# A fitted model's guesses for materials that may not exist (not simulated directly)

Calculations on the Hg0.625Mg0.375S0.8125Se0.1875–In0.5625Ga0.4375As0.375Sb0.625 heterointerface (substrate: InAs(110)) with ML-HSE06 + spin-orbit coupling yield a predicted second layer's gap of 0.21 eV.
With ML-r²SCAN, we obtain for ZrCuZnSn (Pmmm) a vibrational free energy (1000 K) of -428 meV/atom.
Calculations on La3NdAl4O12 (Pnma) with ML-r²SCAN (remark: 4f levels left out) yield a predicted least direct gap of 4.5 eV.
With ML-r²SCAN+rVV10, we obtain for V2GePd27S26 (R3) an absorption of a small sphere in water (700 to 1350 nm) of 5.3 μm²/μm³.
With ML-r²SCAN+rVV10 shifted to the HSE06 gap, we obtain for C12H18F8O2 (P-1) a Abbe number of 83.
Calculations on BaFe2GeS6 (C2/c) with ML-r²SCAN+rVV10 shifted to the HSE06 gap yield a refractive index at 589 nm of 2.9.
With ML-r²SCAN+rVV10, we obtain for Cs3BeVSb3Au8 (P-1) an absorption of a small sphere in water (400 to 700 nm) of 16 μm²/μm³.
With ML-r²SCAN, we obtain for Mg2GaSbN4 (Pmn2_1) a hole polaron binding of 136 meV.
Calculations on NaCaAsI6 (P312) with ML-r²SCAN+rVV10 yield a predicted least direct gap of 2.6 eV.
Calculations on a substitutional scandium impurity at the titanium site (ScTi) in Ca2ZrTiSi2O10 (P-1) with ML-HSE (remark: further charges may be stable) yield a transition level below conduction band (+1/0) of 4.3 eV.
With ML-r²SCAN+rVV10 and r²SCAN, we obtain for ZnSnAsN (Cc) an electron polaron binding of 4 meV.
Calculations on Nb2YPt (P4/mmm) with ML-r²SCAN yield a lowest plasma frequency of 4.4 eV.
With ML-r²SCAN, we obtain for MgCdZn2S4 (Pc) (at 300 kelvin) a tunnelling percent of conductivity of 2.
With ML-r²SCAN, we obtain for Sc6Co2Se3S9 (R3m) a Debye temperature of 344 K.
With ML-r²SCAN+rVV10, we obtain for BaZnS2 (Pnma) (at 300 kelvin) a lattice thermal conductivity in 100 nm grains of 1.1 W/(m K).
With ML-HSE, we obtain for C12H32CaO19 (C2) a predicted least direct gap of 6.7 eV.
With ML-r²SCAN, we obtain for HfZrAu2Sn4 (P4mm) an interband ε2 (1 eV) of 37.
With ML-r²SCAN shifted to the HSE06 gap, we obtain for Rb2ReH9 (P-62m) an onset of direct absorption at 1 per μm of 6.5 eV.
With ML-r²SCAN, we obtain for LaMn2Ru (R-3m) a reflectance (633 nm) of 58 %.
Calculations on SrYAgS3 (C2/m) with ML-r²SCAN shifted to the HSE06 gap yield a predicted onset above band gap of 0.87 eV.
Calculations on Cs2Rb2TlSnF7 (P-42m) with ML-r²SCAN yield a largest longitudinal d of 12 pC/N.
Calculations on KNiIrS3 (P2_1/m) with ML-r²SCAN yield a distance to the next valence band of its spin of 0.06 eV.
With ML-r²SCAN+rVV10, we obtain for Si5H6N6S4 (P-1) a universal anisotropy index of 5.
With ML-r²SCAN, we obtain for Co5Sn2 (P1) a net moment of 1.13 μB per atom.